Ni(111) on TeO2(100) was studied in ML-r²SCAN+rVV10 (remark: this method failed a lab check), where its interfacial cleavage energy equals 1.02 J m-2.